Machine-learning estimates, not calculations

bixbyite In2O3 in Ia-3, As on O's site next to Mg on In's site
functional: ML-HSE06
binding energy at E_F = mid-gap: 2.86 eV

diamond-cubic Ge in Fd-3m, P on Ge's site next to interstitial Co
functional: ML-HSE06
complex binding energy for total charge 0: -0.11 eV

sinoite (Si2N2O), complex of K at a Si site and an extra, interstitial H atom
functional: estimated HSE06
complex binding energy for total charge +1: 1.88 eV

wurtzite GaN in P63mc, W on Ga's site next to interstitial H
functional: ML-estimated HSE06
reaction energy gain for W_Ga(+1) + H_i(-1) → W_Ga–H_i(0): 1.39 eV

h-BN, first-neighbour pair formed by Ge at a site normally held by B and Si on the B sublattice
functional: surrogate HSE06
binding energy (positive if they attract) (between neutral defects): 1.41 eV

bixbyite Y2O3, one N atom in place of a host O atom next to Zn occupying one Y site
functional: ML-estimated HSE06
association energy for N_O(+4) + Zn_Y(0) → N_O–Zn_Y(+4): 2.21 eV

baddeleyite (ZrO2), 1NN complex of W at a site normally held by Zr with Ba substituting for Zr
functional: estimated HSE06
binding energy of the pair in charge state 0: 1.21 eV

cubic GaP, single Li interstitial immediately neighbouring the Mn_i defect
functional: surrogate HSE06
energy gain upon Li_i(+1) + Mn_i(+1) → Li_i–Mn_i(+2): -0.09 eV

hafnon, HfSiO4, arsenic on the silicon site paired with titanium in place of one hafnium atom
functional: ML-predicted HSE06
pair binding energy (As_Si(-1) + Ti_Hf(-2) → As_Si–Ti_Hf(-3)): -0.19 eV

CuAu-type InGaAs2, complex of silicon on the gallium site and an extra, interstitial carbon atom, an ordered alloy
functional: ML-HSE06
energy lowering upon pairing, Si_Ga(+1) + C_i(0) → Si_Ga–C_i(+1): 0.49 eV

monoclinic HfO2, In on the Hf sublattice with O at an interstitial site as its nearest neighbour
functional: ML-HSE06
binding energy (Fermi level at mid-gap): -0.25 eV

tetragonal rutile SnO2, substitutional Zr on the Sn site paired with a single Mg atom replacing Sn at nearest-neighbour distance
functional: ML-predicted HSE06
energy released by the reaction Mg_Sn(0) + Zr_Sn(0) → Mg_Sn–Zr_Sn(0): 0.56 eV

wurtzite AlN, As on N's site next to interstitial Li
functional: ML-predicted HSE06
energy released by the reaction As_N(+1) + Li_i(+1) → As_N–Li_i(+2): -0.26 eV

4H-SiC, oxygen interstitial beside indium substituting for carbon
functional: ML-predicted HSE06
binding energy (positive if they attract) (between neutral defects): 0.89 eV

crystalline InGaZnO4, with Ga and Zn ordered in rows, Sn_Ga substitutional defect directly beside B occupying one Ga site
functional: surrogate HSE06
binding energy (positive if they attract) (between neutral defects): 0.17 eV

α-quartz SiO2, Fe on the Si sublattice with one H atom in an interstitial position as its nearest neighbour
functional: ML-HSE06
binding energy (positive if they attract) (Fermi level at the valence band's top): -0.53 eV

bulk 2H-MoS2, W on the Mo site beside Cl on the S site
functional: ML-estimated HSE06
binding energy (positive if they attract) (Fermi level at the valence band's top): -0.01 eV

cubic Sc2O3 in Ia-3, one Fe atom in an interstitial position directly beside Sn occupying one Sc site
functional: ML-HSE06
binding energy of the complex formed via Sn_Sc(-1) + Fe_i(-1) → Sn_Sc–Fe_i(-2): 0.4 eV

rutile GeO2 in P42/mnm, La replacing a Ge atom next to the O vacancy
functional: ML-predicted HSE06
binding energy for all-neutral constituents: 3.27 eV

diamond, Si substituting for C as a nearest neighbour of N at an interstitial site
functional: estimated HSE06
pair binding energy at total charge -1: 0.51 eV

silicon, Pd on the Si site beside substitutional Al on the Si sublattice
functional: estimated HSE06
binding energy (positive if they attract) (Al_Si(-1) + Pd_Si(+1) → Al_Si–Pd_Si(0)): 0.91 eV

β-Si3N4, Ba_Si-N_i complex
functional: ML-estimated HSE06
binding energy associated with Ba_Si(+1) + N_i(+1) → Ba_Si–N_i(+2): 1.93 eV

tetragonal SrTiO3 in I4/mcm, nearest-neighbour configuration of a single Be atom replacing Ti and the Na-on-Sr substitution
functional: ML-predicted HSE06
pair binding energy (Be_Ti(-2) + Na_Sr(-1) → Be_Ti–Na_Sr(-3)): -0.18 eV

Hf0.5Zr0.5O2 in hafnia's polar orthorhombic form, with Hf and Zr in alternate (001) planes, substitutional Al on the Zr site as a nearest neighbour of substitutional Hf on the O site
functional: estimated HSE06
fixed-charge binding energy (q = 0): 1.64 eV

sphalerite ZnSe, Be on Zn's site next to a vacancy of Zn
functional: estimated HSE06
neutral binding energy: 0.2 eV

wurtzite ZnO in P63mc, In on Zn's site next to interstitial Na
functional: ML-predicted HSE06
binding energy (positive if they attract) (Fermi level at the valence band's top): -0.48 eV

zinc-blende GaSb in F-43m, Al_Ga-As_Ga pair
functional: estimated HSE06
binding energy associated with Al_Ga(0) + As_Ga(+1) → Al_Ga–As_Ga(+1): 0.05 eV

zinc-blende GaAs in F-43m, Be_Ga-F_As pair
functional: ML-estimated HSE06
complex binding energy with E_F at the valence band's top: 1 eV

bulk 2H-WSe2, Cl_Se-Ti_W pair
functional: ML-HSE06
equilibrium binding energy at mid-gap: 1.4 eV

zinc-blende AlAs, nearest-neighbor pair of interstitial Cu and B at an Al site
functional: estimated HSE06
binding energy (Fermi level at the valence band's top): 0.2 eV

bulk 2H-WS2, In substituting for W next to Sn replacing a W atom
functional: ML-HSE06
binding energy (attraction positive) for In_W(-1) + Sn_W(-1) → In_W–Sn_W(-2): -0.26 eV

beta-Ga2O3 in C2/m, Mn atom at an interstitial site paired with an extra, interstitial Ni atom
functional: ML-estimated HSE06
binding energy with pair and constituents neutral: 0.33 eV